According to ML-r²SCAN, Rb2LiY3F12 (#166) has an average electron effective mass of 0.7 m_e.
At the ML-r2SCAN+U level, Sr2SnVO6 (#14) shows an average electron effective mass of 4 m_e.